Estimates for ideal, clean interfaces

When cubic MgAu(110) with a cubic YZn(100) overlayer is calculated with estimated r²SCAN+rVV10, the work of separation is 2.31 J/m^2. When Cmcm ZrSi(001) on P63/mmc TaS2(0001) is calculated with estimated r²SCAN+rVV10, the work of separation is 1.62 J/m^2. We ran estimated r²SCAN+rVV10 on fcc Au(110) with a β-W(110) overlayer and found that its work of separation is 4.13 J/m^2. We ran estimated r²SCAN+rVV10 on rhombohedral Bi(01-12) with a hexagonal MgB2(10-10) overlayer and found that its work of separation is 1.2 J/m^2. We ran estimated r²SCAN+rVV10 on perovskite KMgH3(100) with a cubic SrMg(100) overlayer (remark: this method failed a lab check: work of separation) and found that its work of separation is 0.57 J/m^2. We ran estimated r²SCAN+rVV10 on P-62m Pt2Ge(10-11) on I41/amd Sn(100) and found that its work of separation is 2.36 J/m^2. When Mo-terminated A15-type Mo3Si(001) covered by Be(0001) is calculated with estimated r²SCAN+rVV10 (remark: this method has passed no lab check, and failed one on pairs that react), the work of separation is 3.26 J/m^2. We ran estimated r²SCAN+rVV10 on thortveitite-type Y2Si2O7(110) covered by Rh(111) (remark: this method failed a lab check: a work of adhesion's change between two substrates) and found that its work of separation is 1.14 J/m^2.